Output of a DFT surrogate (not calculations)

With ML-DFT (r2SCAN), we obtain for amorphous Ti62Cu30Co8 (remark: a learned potential made the glass; the modulus is about 15% above a fully relaxed glass's) a Young's modulus of 98 GPa.